Machine-learning estimates, not calculations

Formula	Theory	Remark	Work of separation [J/m²]
cubic Nb(100)/cubic Mo$_3$Si(110) stack	surrogate r2SCAN+rVV10	-	4.9
rhombohedral RbHoO$_2$(0001)/orthorhombic PbZrO$_3$(011) stack	surrogate r2SCAN+rVV10	-	0.6
interface between Sn(100) and YB-terminated YB$_2$(11$\bar{2}$1) (aluminium diboride structure)	surrogate r2SCAN+rVV10	this method has passed no lab check, and failed one on pairs that react	1.7
cubic TbMg(100)/orthorhombic FeAs$_2$(101) stack	surrogate r2SCAN+rVV10	this method failed a lab check: work of separation	3.1
rhombohedral RbTbSe$_2$(10$\bar{1}$1)/trigonal SrZn$_2$P$_2$(10$\bar{1}$1) stack	surrogate r2SCAN+rVV10	-	0.5
Fm-3m GeTe(110) on Pm-3m SrMnO3(110)	surrogate r2SCAN+rVV10	-	0.8
I4/mmm Ba2ZnN2(101) on P-3m1 SrMg2N2(0001)	surrogate r2SCAN+rVV10	-	0.8
I4/mcm Zr2Si(001) on R-3m KHoS2(0001)	surrogate r2SCAN+rVV10	this method failed a lab check: work of separation	0.4